| formula | functional | remark | work of separation [J/m²] |
|---|---|---|---|
| Nb<sub>3</sub>S<sub>4</sub>(10-10) (P6<sub>3</sub>/m)/ScPdSb(110) (F-43m) junction | ML-r2SCAN+rVV10 | this method failed a lab check | 1.42 |
| Fm-3m Pt(100) on I-42d ZnSiAs2(100) | ML-r2SCAN+rVV10 | this method failed a lab check | 3.41 |
| I4/mmm Sr2TiO4(001) on Fdd2 PdF4(010) | ML-r2SCAN+rVV10 | this method failed a lab check | 1.39 |
| P63mc ZnO(10-10) on P-31m CaSb2O6(11-20) | ML-r2SCAN+rVV10 | this method failed a lab check | 1.63 |